{"compound": "Pd2Si deposited on SiGe(001)", "method": "ML-r2SCAN with HSE06 band edges", "remark": "this method failed a lab check", "n-type Schottky barrier [eV]": 0.76}
{"compound": "barium iodate (Ba(IO3)2)", "space_group": "P1", "method": "ML-r2SCAN+rVV10", "effective mass of holes [mₑ]": 3.8}
{"compound": "K4Al6Ni6Se25", "space_group": "P-3m1", "method": "ML-G0W0 with spin-orbit coupling", "estimated band gap Eg [eV]": 1.34}
{"compound": "Rb9In4As7", "space_group": "P-1", "system": "Vac_Rb, at the defect's most favorable μ limit", "method": "ML-r2SCAN with HSE06 band edges", "remark": "further charges may be stable", "formation energy with the Fermi level at midgap [eV]": 0.57}
{"compound": "Sn6PtAg", "space_group": "Amm2", "method": "ML-r²SCAN", "elastic shear modulus [GPa]": 21.3}
{"compound": "HgGaAsTe", "space_group": "P222_1", "method": "ML-r2SCAN+rVV10", "estimated band gap Eg [eV]": 0.07}
{"compound": "Ba2MnGaS5", "space_group": "Cmc2_1", "method": "ML-r2SCAN+rVV10", "estimated band gap Eg [eV]": 0.12}
{"compound": "MgMnFe3SbO9", "space_group": "Aea2", "method": "ML-r2SCAN+U", "electron band mass [mₑ]": 4.6}
{"compound": "amorphous Ge15In14Te54Se17", "method": "ML-r2SCAN+rVV10", "remark": "a learned potential made the glass", "modulus of elasticity [GPa]": 22.5}
{"compound": "Li3Tb2CeB27", "space_group": "P3m1", "method": "ML-r²SCAN", "remark": "4f levels left out", "estimated band gap Eg [eV]": 0.00}
{"compound": "Bi2Si2O7", "space_group": "C2/m", "system": "interstitial Pt", "method": "an ML model of the study of a defect (r2SCAN, against HSE06's band edges)", "remark": "further charges may be stable", "ΔHf of the defect at EF = E_VBM + Eg/2 in its most favorable growth limit [eV]": 2.45}
{"compound": "TaGa6IrPd3Se16", "space_group": "Imm2", "system": "Vac_Ga, at the defect's most favorable μ limit", "method": "ML-r2SCAN+rVV10 with HSE06 band edges", "remark": "further charges may be stable", "formation energy with the Fermi level at midgap [eV]": 1.48}
{"compound": "Y12Nb3PO28", "space_group": "P1", "method": "ML-HSE", "estimated band gap Eg [eV]": 4.57}
{"compound": "Cs2RbRuF6", "space_group": "Fm-3m", "method": "ML-HSE", "estimated band gap Eg [eV]": 2.77}
{"compound": "Al(001) deposited on MoB(110)", "method": "ML-r2SCAN+rVV10", "remark": "this method failed a lab check", "separation work [J m-2]": 3.06}
{"compound": "bcc Nb(110)/wurtzite-stannite Cu2MgSiSe4(010) interface, fit 2", "method": "ML-r2SCAN+rVV10", "remark": "this method failed a lab check", "ideal work of separation (W_sep) [J m-2]": 2.17}
{"compound": "KGa(SeO4)2", "space_group": "C2/m", "system": "Vac_Se", "method": "ML-DD-RSH-CAM", "remark": "further charges may be stable", "(1-/0) thermodynamic transition level above the valence band edge [eV]": 5.32}
{"compound": "non-crystalline Co52Fe38P10", "method": "ML-r²SCAN", "remark": "a learned potential made the glass; the modulus is about 15% above a fully relaxed glass's", "modulus of elasticity [GPa]": 156}
{"compound": "In0.3125Ga0.6875As0.4375P0.125Sb0.4375/Cd0.375Mg0.625S0.875Se0.125 heterojunction on a (001) Zn0.375Cd0.625Se substrate", "method": "ML-HSE06 + SOC", "remark": "this method failed a lab check", "band offset CBM(Cd0.375Mg0.625S0.875Se0.125) − CBM(In0.3125Ga0.6875As0.4375P0.125Sb0.4375) [eV]": 0.31}
{"compound": "SnSb2", "space_group": "P63/mmc", "system": "(10-11) surface", "method": "ML-r²SCAN", "specific surface energy [J m-2]": 0.33}
{"compound": "La3Ga5SiO14", "space_group": "P3", "method": "ML-r²SCAN", "electron band mass [mₑ]": 0.47}
{"compound": "LiGaGe", "space_group": "F-43m", "method": "ML-r²SCAN", "low-frequency dielectric constant": 22.2}
{"compound": "ZrSnTe4", "space_group": "P2/m", "system": "Zr–Te antisite pair, charge: 0", "method": "ML-r2SCAN+rVV10", "formation energy of a close antisite pair [eV]": 2.53}
{"compound": "ZrC deposited on InGaP2(110)", "method": "ML-r2SCAN with HSE06 band edges", "remark": "this method failed a lab check", "n-type Schottky barrier [eV]": 0.68}
{"compound": "Sr4FeNi9Te2O20", "space_group": "Cmcm", "method": "ML-r2SCAN+U, with HSE06's ε∞", "low-frequency dielectric constant": 11.1}
{"compound": "Sr4Ge2Te5", "space_group": "P2_1/c", "method": "ML-r²SCAN", "isotopically pure average lattice thermal conductivity at 300 K (r2SCAN, BTE) [W/(m K)]": 1.24}
{"compound": "Cd3Se2S", "space_group": "Cc", "system": "F on Se's site", "method": "ML-r2SCAN+rVV10 with HSE06 band edges", "remark": "further charges may be stable", "(0/1+) thermodynamic transition level above the valence band edge [eV]": 1.67}
{"compound": "TiGaZn2", "space_group": "F-43m", "system": "(110) surface", "method": "ML-r²SCAN", "specific surface energy [J m-2]": 1.45}
{"compound": "TlYSe3", "space_group": "Cmcm", "method": "ML-r²SCAN", "heat of formation [eV per atom]": -1.26}
{"compound": "HfV2O6", "space_group": "Pbcn", "system": "Va_O, at the defect's most favorable μ limit", "method": "ML-r2SCAN with HSE06 band edges", "remark": "further charges may be stable", "formation energy with the Fermi level at midgap [eV]": 0.62}
{"compound": "Ag2MnSnS4", "space_group": "I-42m", "method": "ML-r2SCAN+rVV10", "K0 [GPa]": 61}
{"compound": "Ho6Au2Al", "space_group": "Immm", "method": "ML-r²SCAN", "heat of formation [eV per atom]": -0.55}